Surrogate-model predictions

ML-r²SCAN+rVV10 run on tetragonal Ti5Se4(110)/cubic ZrIr3(100) interface finished: work of separation = 2.66 J/m^2
ML-r²SCAN+rVV10 run on cubic rubidium hexachlorostannate (111)/rhombohedral RbLuS2(0001) interface finished: work of separation = 0.23 J/m^2
ML-r²SCAN+rVV10 run on cubic LuMg(111)/tetragonal FeNi(101) interface finished: work of separation = 3.04 J/m^2
ML-r²SCAN+rVV10 run on hexagonal niobium disilicide (10-10)/cubic zirconium nitride (100) interface finished: work of separation = 2.59 J/m^2
ML-r²SCAN+rVV10 run on P6222 NbSi2(10-10) on Fm-3m Co2FeAl(110) finished: work of separation = 3.64 J/m^2
ML-r²SCAN+rVV10 run on P-3m1 SnS2(0001) on F-43m ScNiBi(110) finished: work of separation = 0.98 J/m^2
ML-r²SCAN+rVV10 run on cubic Nb3Pt(100)/rhombohedral calcium cyanamide (01-12) interface (remark: this method failed a lab check: work of separation) finished: work of separation = 1.28 J/m^2
ML-r²SCAN+rVV10 run on cubic MgAg(100)/tetragonal Ca2ZnN2(001) interface (remark: this method failed a lab check: work of separation) finished: work of separation = 1 J/m^2